Estimated by a model fitted to DFT

| Compound | Functional | Remark | Work of separation [J/m²] |
|---|---|---|---|
| orthorhombic SrCaGe(100) covered by trigonal Ni2In3(0001) | ML-r²SCAN+rVV10 | this method failed a lab check: work of separation | 1.47 |
| Pm-3m ZrRh3(100) on P42/mnm IrO2(110) | ML-r²SCAN+rVV10 | - | 3.98 |
| cubic Fe(100) covered by hexagonal MnAs(10-10) | ML-r²SCAN+rVV10 | - | 2.47 |
| P6/mmm AlB2(0001) on Pm-3m Sr3BiN(110) | ML-r²SCAN+rVV10 | this method failed a lab check: work of separation | 1.26 |
| orthorhombic ScGe(001) covered by cubic LaZn(110) | ML-r²SCAN+rVV10 | - | 1.93 |
| Be(0001) in contact with ZrN(110) | ML-r²SCAN+rVV10 | this method has passed no lab check, and failed one on pairs that react | 2.73 |
| P4/mmm BaNb4O6(001) on P63/mmc PtSn(10-10) | ML-r²SCAN+rVV10 | - | 1.14 |
| tetragonal NdOBr(001) covered by orthorhombic YCuS2(100) | ML-r²SCAN+rVV10 | - | 0.35 |